Estimated by a model fitted to DFT

Q: What does ML-estimated hybrid DFT (HSE06) give for the tellurium–fluorine complex (Te_{O}–F_{i}) in monoclinic HfO2 (remark: shallow levels aren't counted)?
A: The transition level above valence band (+5/+3) is 1.11 eV.